# Neural-network predictions for materials that may not exist (not first-principles results)

| compound | functional | remark | E_form [eV/atom] |
|---|---|---|---|
| amorphous Zr18.1Hf7.4Ta5.7Si2.4O59.1N7.3 | ML-r2SCAN+rVV10 | a learned potential made the glass | -3.28 |
| amorphous SrAsSe (atomic ratio Sr:As:Se = 25:30:45) | ML-r2SCAN+rVV10 | a learned potential made the glass | -0.80 |
| FeWP glass (atomic ratio Fe:W:P = 71:9:20) | ML-r²SCAN | a learned potential made the glass | -0.04 |
| amorphous Na61.4Al4.6O26.5N7.5 | ML-r2SCAN+rVV10 | a learned potential made the glass | -1.38 |
| amorphous Ta25.6Sr5.2O69.2 | ML-r2SCAN+rVV10 | a learned potential made the glass | -3.11 |
| amorphous Mo87K13 oxynitride with 37% N | ML-r2SCAN+rVV10 | a learned potential made the glass | -1.71 |
| amorphous Si18.6Zr8.5B7Ca4.6O45.4N15.9 | ML-r2SCAN+rVV10 | a learned potential made the glass | -2.57 |
| amorphous Ca47Cu29Ti24 | ML-r²SCAN | a learned potential made the glass | 0.12 |
| amorphous SnGeTeSe (atomic ratio Sn:Ge:Te:Se = 11:24:57:8) | ML-r2SCAN+rVV10 | a learned potential made the glass | -0.01 |
| WNiB glass (atomic ratio W:Ni:B = 80:5:15) | ML-r²SCAN | a learned potential made the glass | 0.25 |
| amorphous As9Se49Te42 | ML-r2SCAN+rVV10 | a learned potential made the glass | 0.09 |
| amorphous Fe71Co10B7P12 | ML-r²SCAN | a learned potential made the glass | -0.05 |